Calculated results with some random noise added

When Pt migration by the vacancy mechanism in TaC [Fm-3m] (rock-salt, on Ta's site, paired with a vacancy of Ta) is calculated with approximate r²SCAN (remark: The search reached its limit of time before it had tried every likely hop, so a lower path is likelier than usual; The lowest form has the vacancy as far from the guest as the definition allows, so they may repel, and be kept together only by the definition), the migration energy (Em) for three-dimensional transport is 3.83 eV.

We ran approximate HSE06 on Sb migration by the interstitial mechanism in La2O3 [P-3m1] (hexagonal, charge +5) and found that its barrier to migration along the (0 0 1) plane is 2.28 eV.

We ran approximate r²SCAN on Ge migration by the interstitial mechanism in MgO [Fm-3m] (rock-salt, charge 0) and found that its barrier to migration along the (1 1 1) plane is 0.65 eV.

We ran approximate r²SCAN on Ti interstitial migration in zinc-blende InP (2+ charge state, unpaired electrons: 2) and found that its migration energy (Em) for three-dimensional transport is 1.08 eV.

When H interstitial migration in polar orthorhombic HfO2 (1- charge state) is calculated with approximate r²SCAN, the energy barrier for migration along [1 0 0] is 0.73 eV.

We ran approximate r²SCAN on Fe interstitial migration in zinc-blende CdTe (1+ charge state, unpaired electrons: 3) (remark: The search reached its limit of time before it had tried every likely hop, so a lower path is likelier than usual) and found that its migration energy (Em) for three-dimensional transport is 0.49 eV.

When diffusion of O-site Cl via O vacancies in bixbyite Sc2O3 (3+ charge state) is calculated with approximate HSE06, the migration energy (Em) for three-dimensional transport is 1.67 eV.

We ran approximate r²SCAN on Nb migration by the vacancy mechanism in TiN [Fm-3m] (rock-salt, on Ti's site, paired with a vacancy of Ti) and found that its migration energy (Em) for three-dimensional transport is 4.48 eV.

We ran approximate r²SCAN on Ge interstitial migration in hexagonal BN (2+ charge state) and found that its barrier to migration along the (0 0 1) plane is 0.69 eV.

We ran approximate r²SCAN on W interstitial migration in rhombohedral TaLiO3 (6+ charge state) (remark: In r2SCAN a form with the displaced host atom further from the guest, or the host further rearranged, lies up to 0.2 eV below the lowest compact form; In r2SCAN the search met a form with two or more host atoms on other elements' sites, 3.4 eV under the path's top; The lowest form's or the saddle's largest moves, in the smaller cell and then in HSE06, add up to over 0.8 Å, so HSE06's value is less sure) and found that its migration energy (Em) for three-dimensional transport is 4.33 eV.

We ran approximate HSE06 on Au interstitial migration in α-quartz SiO2 (1+ charge state) and found that its energy barrier for migration along [0 0 1] is 0.17 eV.

When B interstitial migration in garnet Al5Y3O12 (3+ charge state) is calculated with approximate HSE06, the migration energy (Em) for three-dimensional transport is 1.49 eV.

We ran approximate r²SCAN on Au migration by the interstitial mechanism in ZrO2 [P21/c] (monoclinic, charge -1) (remark: The r2SCAN search in 96 sites also met a path whose top is at only about 1.3 eV) and found that its barrier to migration along the (1 0 0) plane is 2.77 eV.